Bi(0001) on K2NiF4-structured Sr2TiO4(001) was studied in ML-r2SCAN+rVV10 with HSE06 band edges, where its electron barrier equals 2.1 eV. Within ML-DFT-r2SCAN, tetragonal CdZn4Te5 (I-4m2) is found to have an electronic permittivity by r2SCAN of 7.8. A neutral missing O atom in cubic Tl4PbU3O12 (Im-3m) (in the oxygen-rich limit) was studied in ML-DFT-r2SCAN, where its formation energy equals 3.9 eV. Within ML-DFT-r2SCAN, monoclinic Y7Zr6NiAu3 (Pm) is found to have a bulk modulus of 73 GPa. orthorhombic SrCaIn4Hg4 (Cmmm) was studied in ML-DFT-r2SCAN, where its resistivity at 300 K equals 34 μΩ cm. Within ML-r2SCAN with HSE06's shift, a-Zr0.63Se0.28Ni0.09 (remark: a learned potential made the glass; this method failed a lab check) is found to have an estimated Tauc gap of 2.8 eV. monoclinic ScVWO7 (P21/c) was studied in ML-r2SCAN+U, where its estimated band gap equals 3.2 eV. Within ML-DFT-r2SCAN, Mg3Sr2(BO3)3Br (C2221) is found to have a static dielectric constant of 9. the cubic PtAl(110)/trigonal CaZn2As2(0001) interface was studied in ML-r2SCAN+rVV10 with HSE06 band edges (remark: this method failed a lab check), where its electron barrier equals 0.9 eV. triclinic C10H14Cu2N4O8 (P-1) was studied in ML-r2SCAN+rVV10, where its hole mass equals 13 m_e. A Se-on-Ba antisite in orthorhombic BaAg2SiSe4 (I222) was studied in ML-DD-RSH-CAM (remark: further charges may be stable), where its transition level above valence band (+1/0) equals 0.0 eV. The (110) facet of monoclinic PdZr2S4 (C2/m) was studied in ML-DFT-r2SCAN, where its work function equals 5.1 eV. orthorhombic Mg2AlAgTe2Se2 (Cmcm) was studied in ML-DD-RSH-CAM with spin-orbit coupling, where its estimated band gap equals 2.7 eV. Within ML-r2SCAN+U, BaLaCrO4 (Cmcm) (remark: without LO-TO splitting) is found to have a highest zone-center phonon frequency of 678 cm⁻¹. Ga on F's site in AsSF (P21/m) (in the growth that favours it most) was studied in ML-r2SCAN+rVV10 with HSE06 band edges (remark: further charges may be stable), where its formation energy with Fermi level in mid gap equals 2.7 eV. rhombohedral CuSr3CoBr6 (R-3c) was studied in ML-DFT-HSE06, where its estimated band gap equals 2.9 eV. Within ML-r2SCAN with HSE06 band edges, LaIr2/InGaP2(110) (remark: this method failed a lab check) is found to have an electron barrier of 0.8 eV. tetragonal TaNb14Au (P4/mmm) was studied in ML-DFT-r2SCAN, where its estimated band gap equals 0.0 eV. a Ta3Ni gate on amorphous HfSiO4 was studied in ML-DFT-r2SCAN (remark: a learned potential made the glass), where its unrelaxed work of separation equals 2.1 J/m². Within ML-DFT-r2SCAN, Ca4BiIn5 (P4/mmm) is found to have a formation energy of -0.5 eV per atom. monoclinic VPd3Pt4 (C2/m) was studied in ML-DFT-r2SCAN, where its bulk modulus equals 229 GPa. rhombohedral RbLi2YBr6 (R3) was studied in ML-r2SCAN+rVV10, where its mean electron effective mass equals 7 electron masses. Within ML-r2SCAN+rVV10, monoclinic In2S5 (Cc) is found to have a bulk modulus of 27 GPa. Ca2Sc2O5 (Ima2) (temperature: 300) was studied in ML-DFT-r2SCAN, where its mean lattice thermal conductivity with one isotope of each element at 300 K by the Boltzmann equation in r2SCAN equals 4 W/(m K). Within ML-r2SCAN with HSE06 band edges, a Mg-on-Cd antisite in tetragonal Mg7Cd3O10 (P4/mmm) (at the defect's most favorable μ limit) (remark: further charges may be stable) is found to have a formation energy with Fermi level in mid gap of -0.3 eV. triclinic CaCdGe2N4 (P-1) (temperature: 300) was studied in ML-DFT-r2SCAN, where its mean lattice thermal conductivity with one isotope of each element at 300 K by the Boltzmann equation in r2SCAN equals 6 W/(m K). The (0001) facet of rhombohedral SrTaN2 (R-3m) was studied in ML-DFT-r2SCAN, where its work function equals 3.1 eV. C11H11F3N2O4Se (P-1) was studied in ML-r2SCAN+rVV10, where its formation energy equals -0.5 eV per atom. Within ML-DFT-PBEsol, monoclinic NiW3In4 (Pm) is found to have a formation energy of 0.2 eV per atom. The (0001) facet of rhombohedral HfZr2N (R-3m) was studied in ML-DFT-r2SCAN, where its surface energy equals 1.9 J/m². Within ML-DFT-r2SCAN, tetragonal Ta9MnCr5Sn (P4/mmm) is found to have a plasma frequency of 3.4 eV. Within ML-r2SCAN+rVV10, CuPd(110) on MoSi-terminated A15-structured Mo3Si(001) (remark: this method failed a lab check) is found to have a work of separation of 3.8 J/m².